Output of a DFT surrogate for known or invented materials (not simulated directly):

Within ML-r²SCAN, V_Co^{0} in Co2MnMg (R-3m) (Co-rich limit) is found to have a formation enthalpy of 1.0 eV. The (100) surface of Bi2Ge2O7 (I-42d) (from the bulk band edges) was studied in ML-HSE06, where its ionization potential equals 7.4 eV. Within ML-r²SCAN, AlGa3Ni16As4Pd4 (P-6m2) is found to have a bulk modulus B_0 of 186 GPa. the Zn2TeS(210) surface (Pmn21) was studied in ML-r²SCAN, where its ionization potential equals 5.7 eV.